crystal	space group	system	method	result
Rb2MgV2O7	P42/mnm	-	ML-r²SCAN+U	estimated band gap E_g 3.9 eV
tetragonal Rb4 S1 Te1	P4/mmm, #123	V(Rb) migration, ion charge: 1, path: the easiest	ML-r²SCAN+rVV10 on a learned potential's paths	diffusion energy barrier 0.3 eV